| Compound | Symmetry | Method | Remark | Result |
|---|---|---|---|---|
| a-Sn0.85Hf0.15O2 | - | ML-r²SCAN+rVV10 | a learned potential made the glass | modulus of elasticity 132 GPa |
| Ni2SrC(20-21) | #194 | ML-r²SCAN | - | surface energy per unit area 1.3 J/m^2 |